Surrogate-model predictions for materials that may not exist

With ML-r2SCAN+rVV10 on a learned potential's paths, we obtain for Ag vacancy (V_Ag) diffusion in Ag₁₂Ni₅Sb in C2/m, No. 12 (path: the easiest) a barrier height for migration of 0.48 eV.
With ML-r2SCAN on a learned potential's paths, we obtain for B migration by the interstitial mechanism in YRh4B4 in P42/nmc (path: the easiest) a barrier height for migration of 0.58 eV.
With ML-r2SCAN on a learned potential's paths, we obtain for Cl migration by the vacancy mechanism in DyWO4Cl in C2/m (charge: -1, path: the easiest) a barrier height for migration of 1.09 eV.
With ML-r2SCAN on a learned potential's paths, we obtain for Mg interstitial migration in FeMg₃ in Pm3̄m, No. 221 (path: the easiest) a barrier height for migration of 0.09 eV.
With ML-HSE06 on a learned potential's paths, we obtain for Ho vacancy (V_Ho) diffusion in GaHo₃O₆ in Cmc2₁, No. 36 (ion charge: 3, path: the easiest) a barrier height for migration of 2.03 eV.
Calculations on Mn vacancy (V_Mn) diffusion in MnNb₂O₆ in C2/c, No. 15 (ion charge: 2, path: the easiest) with ML-HSE06 on a learned potential's paths yield a barrier height for migration of 1.30 eV.
With ML-r2SCAN+U on a learned potential's paths, we obtain for Gd migration by the interstitial mechanism in GdMnO3 in P21/c (charge: 3, path: the easiest) a barrier height for migration of 1.57 eV.
Calculations on Se migration by the vacancy mechanism in Zr4AgSe2 in I4/mmm (path: the easiest) with ML-r2SCAN on a learned potential's paths yield a barrier height for migration of 1.69 eV.